Q: What does ML-r2SCAN with HSE06 band edges give for a Ti substitutional on Nb (TiNb) in SrNbF7 (Cm) (remark: further charges may be stable)?
A: The transition level above valence band (0/-1) is 2.42 eV.